Machine-learning estimates, not calculations

compound & method & remark & result \\
\hline
β-W (110)/Sr$_{2}$SnS$_{4}$ (010) junction & ML-predicted r²SCAN+rVV10 & this method failed a lab check: work of separation & work per unit area to separate the interface into two free surfaces 2.08 J/m2 \\
interface between Tl (0001) and Ca-terminated orthorhombic perovskite-type CaZrO$_{3}$ (010) & ML-predicted r²SCAN+rVV10 & this method failed a lab check: a work of adhesion's change between two substrates & reversible work per unit area to separate the interface into two free surfaces 0.57 J/m2 \\
ScF$_{3}$ (110)/Sb$_{2}$S$_{3}$ (100) junction & ML-predicted r²SCAN+rVV10 & - & work per unit area to separate the interface into two free surfaces 0.45 J/m2 \\
Mo (100)/HgPo (100) junction & ML-predicted r²SCAN+rVV10 & - & work per unit area to separate the interface into two free surfaces 3.12 J/m2 \\
V$_{3}$B$_{2}$ (201)/NaCl (100) junction & ML-predicted r²SCAN+rVV10 & this method failed a lab check: work of separation & work per unit area to separate the interface into two free surfaces 0.57 J/m2 \\
P63/mmc La(0001) on P-3m1 BaMg2Bi2(0001) & ML-predicted r²SCAN+rVV10 & this method failed a lab check: work of separation & work per unit area to separate the interface into two free surfaces 1.45 J/m2 \\
Zr$_{3}$AlN (021)/Ti$_{2}$C (100) junction & ML-predicted r²SCAN+rVV10 & - & work per unit area to separate the interface into two free surfaces 3.45 J/m2 \\
interface between TiAl (101) and SnO2-terminated cubic perovskite-type BaSnO$_{3}$ (001) & ML-predicted r²SCAN+rVV10 & this method failed a lab check: a work of adhesion's change between two substrates & reversible work per unit area to separate the interface into two free surfaces 3.13 J/m2 \\
Co$_{2}$B (110)/Rb$_{2}$PbCl$_{6}$ (111) junction & ML-predicted r²SCAN+rVV10 & this method failed a lab check: work of separation & work per unit area to separate the interface into two free surfaces 2.16 J/m2 \\
Pd$_{4}$S (110)/TiSb$_{2}$ (101) junction & ML-predicted r²SCAN+rVV10 & - & work per unit area to separate the interface into two free surfaces 3.12 J/m2 \\
Ag$_{3}$PS$_{4}$ (010)/AcOBr (001) junction & ML-predicted r²SCAN+rVV10 & - & work per unit area to separate the interface into two free surfaces 0.24 J/m2 \\
R3m NiS(02-21) on P-3m1 Co2AlSi2(11-20) & ML-predicted r²SCAN+rVV10 & - & work per unit area to separate the interface into two free surfaces 2.07 J/m2 \\
ScB$_{12}$ (111)/ScAs (100) junction & ML-predicted r²SCAN+rVV10 & - & work per unit area to separate the interface into two free surfaces 2.42 J/m2 \\
Ti$_{5}$Si$_{3}$ (10$\bar{1}$0)/YRh$_{2}$ (100) junction & ML-predicted r²SCAN+rVV10 & - & work per unit area to separate the interface into two free surfaces 3.88 J/m2 \\
KI (100)/Sr$_{4}$As$_{2}$O (001) junction & ML-predicted r²SCAN+rVV10 & - & work per unit area to separate the interface into two free surfaces 0.57 J/m2 \\
Fm-3m GdSb(100) on P63mc MgTe(10-10) & ML-predicted r²SCAN+rVV10 & this method failed a lab check: work of separation & work per unit area to separate the interface into two free surfaces 0.65 J/m2 \\
BaSrTi$_{2}$O$_{6}$ (100) [perovskite (110)]/CdZnTe$_{2}$ (100) [zincblende (110)] junction & ML-predicted r²SCAN+rVV10 & - & work per unit area to separate the interface into two free surfaces 0.67 J/m2 \\
interface between Be (0001) and Si-terminated W5Si3-type W$_{5}$Si$_{3}$ (110) & ML-predicted r²SCAN+rVV10 & this method has passed no lab check, and failed one on pairs that react & reversible work per unit area to separate the interface into two free surfaces 2.23 J/m2 \\
interface between Mo (110) and molybdenum disilicide-type MoSi$_{2}$ (110) & ML-predicted r²SCAN+rVV10 & this method has passed no lab check, and failed one on pairs that react & reversible work per unit area to separate the interface into two free surfaces 4.73 J/m2 \\
Ta$_{2}$C (01$\bar{1}$1)/ZrIr$_{3}$ (110) junction & ML-predicted r²SCAN+rVV10 & - & work per unit area to separate the interface into two free surfaces 5.59 J/m2 \\
LuTaO$_{4}$ (11$\bar{1}$)/InTaO$_{4}$ (010) junction & ML-predicted r²SCAN+rVV10 & - & work per unit area to separate the interface into two free surfaces 0.87 J/m2 \\
TaO$_{2}$ (110)/SrS$_{2}$ (112) junction & ML-predicted r²SCAN+rVV10 & this method failed a lab check: work of separation & work per unit area to separate the interface into two free surfaces 1.56 J/m2 \\
LaRh$_{2}$ (100)/K$_{3}$OI (100) junction & ML-predicted r²SCAN+rVV10 & this method failed a lab check: work of separation & work per unit area to separate the interface into two free surfaces 1.73 J/m2 \\
Ag$_{2}$F (10$\bar{1}$0)/BaZrO$_{3}$ (100) junction & ML-predicted r²SCAN+rVV10 & this method failed a lab check: work of separation & work per unit area to separate the interface into two free surfaces 1.45 J/m2 \\